Estimates, from a fitted model

# ML-estimated bulk modulus [GPa]; ML-estimated highest Γ-point phonon frequency [cm⁻¹]; ML-estimated formation enthalpy [eV/atom]; ML-estimated Debye temperature θ_D [K]
SnZr: 100 223 -0.69 290
S3Pd: 28 488 -0.23 240
SmO2: 170 706 -3.27 420
BaC: 23 1129 -0.17 160
LiAg3V2O6: 90 811 -1.66 320
Bi4Ga6NaSb3: 47 234 -0.18 170
FeMg2F6: 100 551 -3.39 560
Au2Pd14S9 (I4/m, No. 87): 140 378 -0.32 220
Te0.85Ti0.15: 27 258 -0.34 140
Sm2Te2O7: 90 734 -2.46 320
Mg3Sb0.796Se0.199Bi0.995Te0.01: 45 256 -0.48 210
Ir2La2O7: 180 647 -2.30 390
Cr4InRbO8: 160 712 -2.27 480
GeBMo: 210 583 -0.32 580
Eu0.6Ca0.4: 14 124 -0.12 140
BaIn2Si2: 51 316 -0.33 260
Mg0.9Ge0.1: 40 283 -0.11 370
SrBa7O12: 72 715 -2.50 280
Nb2TeO5: 80 825 -2.36 360
NBiO4 (Pbcn): 49 1492 -0.67 240
AsC: 61 947 0.36 420
TiSrF6: 46 650 -3.83 340
CaTiI6: 13 247 -1.16 120
Ba0.92Ni4Sb5.21Sn6.79: 80 204 -0.32 260